Machine-learning estimates, not calculations

| crystal | method | remark | work of separation [J/m²] |
|---|---|---|---|
| Re(0001)/C40-structured VSi$_{2}$(11$\bar{2}$1) interface | estimated r²SCAN+rVV10 | this method has passed no lab check, and failed one on pairs that react | 4.5 |
| PdCoO$_{2}$(0001)/ScB$_{12}$(110) stack | estimated r²SCAN+rVV10 | - | 4.9 |
| ScTe(10$\bar{1}$0)/KTbS$_{2}$(0001) stack | estimated r²SCAN+rVV10 | this method failed a lab check: work of separation | 0.3 |
| LaMg(110)/Ni$_{3}$C(10$\bar{1}$4) stack | estimated r²SCAN+rVV10 | - | 3.4 |
| La$_{4}$Ti$_{3}$O$_{12}$(10$\bar{1}$4)/Cu$_{2}$CdSnS$_{4}$(001) stack | estimated r²SCAN+rVV10 | - | 0.7 |
| Pm-3m Ca3SnO(100) on Fm-3m KBr(110) | estimated r²SCAN+rVV10 | - | 0.5 |
| Cd(0001)/MnP-structured NiSi(011) interface | estimated r²SCAN+rVV10 | this method has passed no lab check, and failed one on pairs that react | 1.6 |
| Mo(110)/rhombohedral MoB2-structured MoB$_{2}$(10$\bar{1}$4) interface | estimated r²SCAN+rVV10 | this method has passed no lab check, and failed one on pairs that react | 4.4 |
| TiAl(101) on RuSi(110) (caesium chloride structure) | estimated r²SCAN+rVV10 | this method has passed no lab check, and failed one on pairs that react | 3.7 |
| TiTc(111)/TaB(001) stack | estimated r²SCAN+rVV10 | - | 5.1 |
| In(101)/NaInS$_{2}$(10$\bar{1}$4) stack | estimated r²SCAN+rVV10 | this method failed a lab check: work of separation | 0.5 |
| LuIr$_{2}$(111)/Ca$_{2}$Sn(100) stack | estimated r²SCAN+rVV10 | this method failed a lab check: work of separation | 2.6 |
| Au(100)/ZrC(100) stack | estimated r²SCAN+rVV10 | - | 2.5 |
| Al$_{4}$C$_{3}$(0001)/SrZnO$_{2}$(100) stack | estimated r²SCAN+rVV10 | - | 1.1 |
| Ag(110)/ZrPtGe(101) stack | estimated r²SCAN+rVV10 | - | 2.1 |
| NbP(101)/PtSn(10$\bar{1}$0) stack | estimated r²SCAN+rVV10 | - | 1.8 |
| Al(100)/HfIr$_{3}$(111) stack | estimated r²SCAN+rVV10 | - | 4.7 |
| Y$_{4}$C$_{5}$(100)/Fe$_{3}$Al$_{2}$Si$_{3}$(001) stack | estimated r²SCAN+rVV10 | this method failed a lab check: work of separation | 2.4 |
| GaP(110)/Ca$_{3}$WO$_{6}$(010) stack | estimated r²SCAN+rVV10 | - | 1.4 |
| Ca(111)/Ti$_{6}$Ge$_{5}$(010) stack | estimated r²SCAN+rVV10 | - | 1.9 |
| Pnma YAlO3(001) on Fddd BaAu2P4(001) | estimated r²SCAN+rVV10 | - | 0.8 |
| Ti$_{5}$Te$_{4}$(100)/Bi$_{2}$O$_{2}$Se(112) stack | estimated r²SCAN+rVV10 | this method failed a lab check: work of separation | 0.4 |
| HfMo$_{2}$(111)/YRh$_{2}$(111) stack | estimated r²SCAN+rVV10 | - | 5.7 |
| Nb$_{3}$S$_{4}$(10$\bar{1}$0)/V$_{3}$S(101) stack | estimated r²SCAN+rVV10 | - | 2.1 |